Estimates for ideal, clean interfaces

ML-estimated r²SCAN+rVV10 run on P-3m1 SnS2 (0001)/Fd-3m Ge (111) finished: work of separation = 0.45 J/m²
ML-estimated r²SCAN+rVV10 run on I41md NbAs (001)/P-43m Cu3TaSe4 (100) (remark: this method failed a lab check: work of separation) finished: work of separation = 1.72 J/m²
ML-estimated r²SCAN+rVV10 run on Y(0001) on Sr-ended SrZrO3(101) (orthorhombic perovskite structure) (remark: this method failed a lab check: a work of adhesion's change between two substrates) finished: work of separation = 1.42 J/m²
ML-estimated r²SCAN+rVV10 run on P4/mmm BaNb7O9 (001)/P63mc MoN (10-10) finished: work of separation = 1.92 J/m²
ML-estimated r²SCAN+rVV10 run on P63/mmc Dy (10-10)/Cmc21 Gd3GaO6 (110) (remark: this method failed a lab check: work of separation) finished: work of separation = 1.98 J/m²
ML-estimated r²SCAN+rVV10 run on P-3m1 Co2AlSi2 (0001)/I41md TaAs (103) finished: work of separation = 1.94 J/m²
ML-estimated r²SCAN+rVV10 run on R-3 CrI3 (0001)/P42/mmc PtS (100) finished: work of separation = 0.67 J/m²
ML-estimated r²SCAN+rVV10 run on Cmcm BaPdS2 (110)/Pnma LaGaO3 (110) finished: work of separation = 0.75 J/m²
ML-estimated r²SCAN+rVV10 run on Pnma SrGd2O4 (100)/P-3m1 La2O2S (0001) finished: work of separation = 0.71 J/m²
ML-estimated r²SCAN+rVV10 run on I4/mmm TiGa3 (101)/Pnma Pt2Ge3 (100) finished: work of separation = 2.87 J/m²
ML-estimated r²SCAN+rVV10 run on V (110)/B-terminated MoB2 (0001) interface (remark: this method has passed no lab check, and failed one on pairs that react) finished: work of separation = 6.09 J/m²
ML-estimated r²SCAN+rVV10 run on P6/mmm CoSn (0001)/P63/mmc Ti3Al (0001) finished: work of separation = 4.56 J/m²